Crystal  Method  Remark  Ideal work of separation [J/m^2]
P-6m2 NbN(10-10) on Fm-3m Ir(110)  ML-r²SCAN+rVV10  this method failed a lab check  3.26